Estimated by a model fitted to DFT

- Pnma ZrGe(001) on Im-3m Na(110): ML-estimated r2SCAN+rVV10 work per unit area to separate the interface into two free surfaces 1.02 J/m²
- interface between NiAl(110) and MoN(10−10): ML-estimated r2SCAN+rVV10 (remark: this method has passed no lab check, and failed one on pairs that react) reversible work per unit area to separate the interface into two free surfaces 2.24 J/m²
- R-3m MoB2(10-11) on R-3m KTbS2(10-14): ML-estimated r2SCAN+rVV10 (remark: this method failed a lab check: work of separation) work per unit area to separate the interface into two free surfaces 1.54 J/m²
- cubic RbAu(110) with a cubic SrPd2(100) overlayer: ML-estimated r2SCAN+rVV10 (remark: this method failed a lab check: work of separation) work per unit area to separate the interface into two free surfaces 1.18 J/m²
- AlB2-type YSi2(11-20) with a β′-TaRu(101) overlayer: ML-estimated r2SCAN+rVV10 work per unit area to separate the interface into two free surfaces 3 J/m²
- δ-Ni2Si(001) with a cubic PdCu3(100) overlayer: ML-estimated r2SCAN+rVV10 work per unit area to separate the interface into two free surfaces 3.6 J/m²
- interface between Ir(111) and N-ended Ti3AlN(111): ML-estimated r2SCAN+rVV10 (remark: this method has passed no lab check, and failed one on pairs that react) reversible work per unit area to separate the interface into two free surfaces 4.33 J/m²
- I41/amd Sn(110) on Pnma BaBr2(001): ML-estimated r2SCAN+rVV10 (remark: this method failed a lab check: work of separation) work per unit area to separate the interface into two free surfaces 0.39 J/m²